AgTe₃ (space group Cmcm, #63), Ag–Te antisite pair, charge: 0 by ML-r²SCAN+rVV10 => ΔE for site exchange of a nearby atom pair 0.74 eV